Rough figures, taken from calculations and perturbed at random.

We consider Fm-3m Rb2O(100) on P2/c ScTaO4(11-1), for which the approximate r2SCAN+rVV10 with HSE06 band edges valence-band offset (film minus the substrate) is about 5.02 eV.
The predicted valence-band offset (film minus the substrate) for the cubic Bi2Sn2O7 (110)/cubic LaAlO3 (110) heterointerface, using approximate r2SCAN+rVV10 with HSE06 band edges, is about -0.3 eV.
According to approximate r2SCAN+rVV10 with HSE06 band edges, the valence-band offset (film minus the substrate) for the monoclinic ScNbO4 (11-1)/monoclinic YTaO4 (11-1) heterointerface equals about -0.05 eV.
Applied to P-6m2 GaSe(0001) on I41/amd TiO2(101), approximate r2SCAN+rVV10 with HSE06 band edges gives the valence-band offset (film minus the substrate) as 2.5 eV.
The table lists the approximate r2SCAN+rVV10 with HSE06 band edges valence-band offset (film minus the substrate) for the orthorhombic ThSe2 (100)/orthorhombic Ca3SiO (100) heterointerface as -1.39 eV.
Property: valence-band offset (film minus the substrate); system: the hexagonal MnTe (0001)/cubic InAs (111)A heterointerface; approximate r2SCAN+rVV10 with HSE06 band edges value: 0.6 eV.
For reference, the approximate r2SCAN+rVV10 with HSE06 band edges valence-band offset (film minus the substrate) for Fm-3m SrSe(100) on R-3c Ga2O3(10-11) is about 2.58 eV.
Turning to the orthorhombic FeP2 (101)/orthorhombic CaZrO3 (010) heterointerface, the approximate r2SCAN+rVV10 with HSE06 band edges valence-band offset (film minus the substrate) amounts to about 2.64 eV.
Result for F-43m AlP(111)A on P41212 TeO2(110), approximate r2SCAN+rVV10 with HSE06 band edges level, valence-band offset (film minus the substrate): 1.42 eV.
